# Properties predicted by machine learning for possibly hypothetical materials (not calculations)

1. Pd3Sn on top of ZnO (0001): ML-r²SCAN with HSE06 band edges (remark: this method failed a lab check) electron barrier 0.20 eV
2. Sc2Si2O7 (space group C2/m): ML-r2SCAN meta-GGA energy of formation -3.44 eV per atom
3. a-SnZnOx (Sn:Zn = 55:45): ML-r²SCAN+rVV10 (remark: a learned potential made the glass) density 6.29 g/cm³
4. orthorhombic PbIn2Br4 (space group Cmmm, #65): ML-r²SCAN+rVV10 bulk modulus 16.9 GPa
5. a-Sn0.34Zn0.32Ti0.3In0.04O1.66: ML-r²SCAN+rVV10 (remark: a learned potential made the glass) density 5.62 g/cm³
6. orthorhombic P2W2O11 (space group Amm2, #38): ML-r2SCAN meta-GGA shear modulus 47.3 GPa
7. BL NbBiS3: ML-r²SCAN+rVV10 (remark: this method failed a lab check) work of separation 0.336 J/m²
8. amorphous B40S31Y29 oxide: ML-r²SCAN with HSE06's shift (remark: a learned potential made the glass; this method failed a lab check) estimated Tauc gap 6.79 eV
9. Fddd TiSi2(111) on Pbam PbZrO3(001): ML-r²SCAN+rVV10 with HSE06 band edges (remark: this method failed a lab check) electron barrier 0.75 eV
10. cubic KW4O12 (space group Im-3m, #229): ML-r²SCAN+U (remark: without LO-TO splitting) top optical phonon 892 cm⁻¹
11. (10-14) rhombohedral Li4BaTe3 surface (space group R-3m, #166): ML-r²SCAN+rVV10 ionization potential 4.65 eV
12. (1 0 0) orthorhombic CaAg2S2 surface (space group Pnma, #62), from the bulk band edges: ML-r²SCAN+rVV10 ionization potential 4.75 eV